At the ML-r2SCAN meta-GGA level, WCo3Al2 in P6/mmm shows an interband ε2 (0.5 eV) of 49.
According to ML-r2SCAN meta-GGA, In8Ga3Sn4 in P-4m2 has an interband ε2 (0.5 eV) of 238.
According to ML-r2SCAN meta-GGA, Sc4Cu3Ga in R-3m has an interband ε2 (0.5 eV) of 42.
According to ML-r2SCAN meta-GGA, La2Pd4Ga5 in Fmmm has an interband ε2 (0.5 eV) of 69.